None of the values below was calculated or measured; each is a machine-learned estimate of what the named method would yield. Some random noise has been added.

The table lists the ML-predicted r2SCAN segregation energy per atom (most stable interface position minus a position inside the semiconductor) for one B atom in place of a host Si atom located at the SiGe(110)/Zr5Ge3 boundary (remark: an idealized interface) as -0.69 eV.
For a single Cu interstitial trapped by the In4V complex in germanium (remark: all defects neutral), we find the ML-predicted HSE06 stepwise interstitial binding energy to be 1.5 eV.
The ML-predicted r2SCAN number for the relaxed work of separation of the Ba(110)/VC(110) (rock salt structure) junction incorporating 5.5e14 Al atoms per square centimetre (remark: not checked against measurements) is 2.0 J/m2.
[ML-predicted r2SCAN] The bulk-to-interface segregation energy for the ErSi/Si(110) interface with Bi occupying one Si site (remark: an idealized interface) is about -1.1 eV.
The overall binding energy for the SIn3V cluster in Ge (Fd-3m) (remark: all defects neutral), according to ML-predicted HSE06, is about 5.1 eV.
Within the ML-predicted r2SCAN approximation, the work of separation for rock salt-type HfC(110) coated with Al(001), with N at a coverage of 0.58 ML at the boundary (remark: not checked against measurements) takes the value about 2.8 J/m2.
At the ML-predicted HSE06 level, the pair stabilization energy (energy saved by combining two neutral defects into a neutral complex) for the nearest-neighbour pair of a single Mo vacancy and the Ag interstitial in bulk 2H-MoS2 is about 2.1 eV.
ML-predicted HSE06 predicts the capture energy (drop in energy on adding one neutral interstitial to the neutral cluster) for the vacancy-centred In3V cluster in Si after capturing the Cr_i defect to be about 1.7 eV.
